Compound & Symmetry & Theory & Estimated band gap [eV] \\
\hline
K2TlInS4 & I-4 & ML-HSE06 & 2.5 \\
C₁₀H₁₁BrClNO₃ & P2₁, No. 4 & ML-HSE06 & 4.5 \\
CsCa2Mn2P3 & R-3 & ML-HSE06 & 1.5 \\
Ca14 O32 Rh1 Y1 & P3, No. 143 & ML-HSE06 & 2.3 \\
Cs4 Ge3 K2 Li6 O12 & P2, No. 3 & ML-HSE06 & 5.3 \\
As1 Ge1 K1 Te3 & P2₁/m, No. 11 & ML-GW (G₀W₀@r2SCAN) & 1.1 \\
Al2 Ba1 F10 Pd1 & P4̄, No. 81 & ML-HSE06 & 4.0 \\
Bi2CuSbS5 & Cmc21 & ML-GW (G₀W₀@r2SCAN) & 0.9 \\